Machine-learning estimates, not calculations

According to ML-r2SCAN+rVV10, tetragonal NbAs(001)/orthorhombic V2C(110) has a work of separation of 4.7 J/m².

According to ML-r2SCAN+rVV10, B-type pentoxide-structured Ta2O5(110) covered by Sc(0001) (remark: this method failed a lab check: a work of adhesion's change between two substrates) has a work of separation of 2.8 J/m².

According to ML-r2SCAN+rVV10, monoclinic ScTaO4(010)/monoclinic ScNbO4(110) has a work of separation of 1.2 J/m².

At the ML-r2SCAN+rVV10 level, Hf(0001) on WO3(−101) (monoclinic tungsten trioxide structure) (remark: this method failed a lab check: a work of adhesion's change between two substrates) shows a work of separation of 2.4 J/m².

According to ML-r2SCAN+rVV10, Fm-3m YB12(110) on R-3c Ba3W2O9(01-12) (remark: this method failed a lab check: work of separation) has a work of separation of 1.2 J/m².

At the ML-r2SCAN+rVV10 level, tetragonal Ba2SnO4(001)/cubic Ge(110) shows a work of separation of 0.6 J/m².

At the ML-r2SCAN+rVV10 level, monoclinic TaON(100)/tetragonal NiSi3P4(100) shows a work of separation of 1.2 J/m².

According to ML-r2SCAN+rVV10, cubic LaMg3(111)/cubic TbHg(111) has a work of separation of 2.6 J/m².

At the ML-r2SCAN+rVV10 level, tetragonal Co2B(101)/TiSi2(111) [Fddd] shows a work of separation of 4.2 J/m².

According to ML-r2SCAN+rVV10, Pnma Ni2Si(100) on Pnnm Zr2Se(110) has a work of separation of 3.9 J/m².

At the ML-r2SCAN+rVV10 level, hexagonal NbGe2(0001)/monoclinic Ba2Bi2O5(10-1) (remark: this method failed a lab check: work of separation) shows a work of separation of 1.1 J/m².

According to ML-r2SCAN+rVV10, cubic Na2Se(111)/cubic ZnTe(110) has a work of separation of 0.2 J/m².